compound; space group; functional; remark; result
film of Pd(111) on Ta2O5(110) (B-type pentoxide type); -; ML-r²SCAN+rVV10; this method failed a lab check; ideal work of separation 1.2 J/m2
Be15FeS16; I-42m; ML-HSE06; -; predicted energy gap 2.6 eV